Approximate values from a learned model for materials that may not exist:

At the ML-r2SCAN+rVV10 with HSE06 band edges level, a film of Ru2Si (001) (Pnma) on AlGaAs2 (100) (P-4m2) [zincblende (110)] (remark: this method failed a lab check) shows an electron barrier of 0.84 eV.
At the ML-r2SCAN+rVV10 with HSE06 band edges level, a film of copper diselenide (010) (Pnnm) on hafnium silicate (101) (I41/amd) (remark: this method failed a lab check) shows an electron barrier of 5.38 eV.
At the ML-r2SCAN level, KMgPO4 (space group P21/c) shows a mean electron mass of 0.52 m_e.
At the ML-r2SCAN level, Be4B on AlN(0001) shows an interface energy of 1.91 J/m².
According to ML-r2SCAN+rVV10, the Al4BaSe7(010) surface (space group Pc) has an ionization energy of 5.64 eV.
At the ML model of a dielectric-dependent hybrid + spin-orbit coupling level, the yttrium indium oxide/NaxAg1−xTaO3 (x = 0.5) heterojunction on KTaO3(001) (remark: this method failed a lab check) shows a hole barrier from the first layer into the second of -0.28 eV.
At the ML-r2SCAN+rVV10 with HSE06 band edges level, tin dioxide (101) (P42/mnm) with a ferric oxide (0001) (R-3c) overlayer shows a valence offset (film less substrate) of 1.27 eV.
At the ML-r2SCAN level, Se in dilute solid solution in Ni shows a heat of solution from its element of 0.60 eV.
At the ML-r2SCAN with HSE06 band edges level, a Ti-on-Bi antisite defect (TiBi) in Ti4Bi2N11 (space group C2/c) (remark: further charges may be stable) shows a transition level above valence band (+1/0) of 0.92 eV.
According to ML-r2SCAN with HSE06's shift, amorphous Si0.78Mg0.18B0.04O1.8 (remark: a learned potential made the glass; this method failed a lab check) has a predicted Tauc gap of 6.79 eV.
According to ML-r2SCAN+rVV10 with HSE06 band edges, ditellurium pentoxide (001) (P21) with a potassium fluoride (100) (Fm-3m) overlayer has a valence offset (film less substrate) of -0.39 eV.
According to ML-r2SCAN, NaSi4B22P3 (space group P1) (remark: without LO-TO splitting) has a top optical phonon of 1018 cm-1.
At the ML-HSEsol level, AgAuISe (space group Cc) (remark: without LO-TO splitting) shows a top optical phonon of 220 cm-1.
According to ML-r2SCAN, the Si_Ti + Ti_Si antisite pair in Ti5Si3 (space group I4/mcm) (charge: 0) has an energy to exchange two nearby atoms of 3.09 eV.
According to ML-HSE06, BaO (space group Fm-3m) has an electronic permittivity of 3.74.
According to ML-r2SCAN+rVV10, the Pd3Ca2S8(01-15) surface (space group R-3m) has a surface energy of 0.81 J/m2.